These calculated values have been blurred a little, so none is exact.

Using approximate HSE06, we find that the solute segregation energy ΔE_seg referenced to a bulk-like site in Si for substitutional Bi on Ge or Si sites at the Si0.5Ge0.5/Si(001) interface (1.69×10¹⁴ per cm²) (remark: the alloy is an ordered stand-in) is about 0.03 eV.
Method: approximate r2SCAN; property: minimum computed energy of the pair at 3.08 Å relative to the pair at its shortest separation (total charge -1); structure: a defect pair of C replacing N and Y replacing Al in wurtzite AlN; value: -0.7 eV.
Approximate HSE06 predicts the complex binding energy (neutral defects, positive means attraction) for a defect pair of Si replacing In and Zn replacing In in bixbyite In2O3 (Ia-3) to be about 2.31 eV.
Approximate HSE06 complex binding energy (neutral defects, positive means attraction) for a defect pair of Nb replacing W and P replacing Se in 2H-WSe2: about -0.2 eV.
The charge-state transition level (0/2−) referenced to the VBM that approximate PBE0 assigns to a defect pair of La replacing Hf and La replacing Hf in ferroelectric orthorhombic HfO2 is about 1.50 eV.
If approximate r2SCAN is used for N on Si's site in diamond cubic Si (Fd-3m), the resulting charge-state transition level (0/−) referenced to the VBM is about 1.1 eV.
The table lists the approximate r2SCAN charge-state transition level (5+/4+) referenced to the VBM for a defect pair of Al replacing Ga and N replacing O in InGaZnO4 (P2/m, an ordered alloy) (remark: Al_Ga–N_O(+5) may not be converged; Al_Ga–N_O(+4) has rearranged away from the named sites; Al_Ga–N_O(+4) may not be converged) as -0.57 eV.
With approximate r²SCAN+rVV10 with HSE06 band edges, the valence band offset E_v(WSe2) − E_v(MgI2) for MgI2 on WSe2 (remark: this method failed a lab check: barrier for holes) is about 1.88 eV.
Density functional theory with approximate r2SCAN puts the upper bound to the energy barrier for migration in three dimensions for F migration by the vacancy mechanism in Ga2O3 (C2/m, β-phase, on O's site, paired with a vacancy of O, charge +3) (remark: The guest and the vacancy have formal charges of one sign, so they may repel, and be kept together only by the definition) at about 3.01 eV.
According to approximate r²SCAN+rVV10 with HSE06 band edges, the valence band offset E_v(antimonene) − E_v(MoSSe) for a MoSSe/antimonene van der Waals heterostructure (remark: this method failed a lab check: barrier for holes) equals about 0.3 eV.
For a system consisting of a defect pair of C replacing Al and Mg replacing Al in α-Al2O3 (remark: C_Al–Mg_Al(-4) has rearranged away from the named sites; the host may rearrange around C_Al–Mg_Al(-4); C_Al–Mg_Al(-4) may not be converged; C_Al–Mg_Al(-5) has rearranged away from the named sites; the host may rearrange around C_Al–Mg_Al(-5); some electrons of C_Al–Mg_Al(-5) may be the host's own; C_Al–Mg_Al(-5) may not be converged), the approximate HSE06 charge-state transition level (4−/5−) referenced to the VBM is about 8.1 eV.
